Approximate values: calculated results with some random noise added.

If approximate DFT-HSE06 is used for a C dopant on an Al site paired with a La dopant on an Al site (CAl–LaAl) in sapphire (Al2O3), the resulting E_b (isolated defects minus complex) for C(Al)[+] + La(Al)[0] -> (C(Al)-La(Al))[+] is about 0.40 eV.
Here the (0/2-) defect level above the top of the valence band for a Be dopant on an Al site paired with a Ge dopant on an Al site (BeAl–GeAl) in wurtzite AlN (#186) is given by approximate PBE0 as about 5.26 eV.
The approximate r2SCAN (VASP, on a learned potential's structure, coarse mesh) functional places the ΔE_seg per defect for a Σ13(320) GB in Mo containing an interstitial B impurity in cavity 1 at -3.32 eV.
Entry for W migration by the interstitial mechanism in Al2O3 (C2/m, θ-phase, charge +2, unpaired electrons: 2): approximate DFT-r2SCAN migration barrier E_m in the [0 1 0] direction = about 0.95 eV.
This section concerns diffusion of interstitial As in rutile GeO2 (triply positive), whose migration barrier E_m in the [0 1 0] direction in approximate DFT-HSE06 is about 1.6 eV.
For a substitutional As atom paired with a substitutional S atom (AsC–SC) in C (#227) (remark: As_C–S_C(0) has rearranged away from the named sites; the host may rearrange around As_C–S_C(0)), we find the approximate DFT-HSE06 E_b (isolated defects minus complex) for E_F = E_v + E_g/2 to be about -0.5 eV.
In the approximate DFT-r2SCAN description of lead in tungsten at 650 K, the ΔE_seg (deepest site) is -2.7 eV.
For Os in Ir at 400 K, the approximate DFT-r2SCAN free energy of grain boundary segregation is -0.26 eV.
The approximate r2SCAN+rVV10 with HSE06 band edges functional places the electron barrier from ZrSSe into SnS2 for 1L-SnS2/1L-ZrSSe at -0.47 eV.
Based on approximate DFT-r2SCAN, the W_sep (unrelaxed) for a-ZrO2 covered by largely disordered BaLa (remark: a learned potential made the glass) is estimated at 3.8 J m-2.
Applied to As incorporated on the N sublattice at the AlN-on-GaN(0001) interface (areal density 2.85 × 10¹⁴ cm⁻²), approximate DFT-HSE06 gives the energy change on moving the impurity from the interior of GaN to the interior of AlN as about 1.42 eV.
The hole barrier from Ba3Nb2O8 into Ba2MgWO6 obtained with approximate r2SCAN+rVV10 with HSE06 band edges for a Ba3Nb2O8(01-12) [R-3m]/Ba2MgWO6(110) [Fm-3m] heterostructure is about -0.5 eV.
System: a La dopant on a Hf site paired with a Ta dopant on a Hf site (LaHf–TaHf) in ordered Hf0.5Zr0.5O2 (#7, long-range-ordered alloy) (remark: some electrons of La_Hf–Ta_Hf(-5) may be the host's own; La_Hf–Ta_Hf(-5) may not be converged; some electrons of Ta_Hf(-4) may be the host's own); functional: approximate DFT-r2SCAN; E_b (isolated defects minus complex) for La(Hf)[-] + Ta(Hf)[4-] -> (La(Hf)-Ta(Hf))[5-]: about 0.2 eV.
In the case of diffusion of the Ti(W)-V(W) complex in bcc W, the diffusion activation energy from approximate DFT-r2SCAN is 5.5 eV.
Approximate DFT-r2SCAN | Cl_i at the In0.5Al0.5P/In0.5Ga0.5P(001) heterointerface (areal density 1.55 × 10¹⁴ cm⁻²) | energy change on moving the impurity from the interior of In0.5Ga0.5P to the interior of In0.5Al0.5P | about 0.0 eV
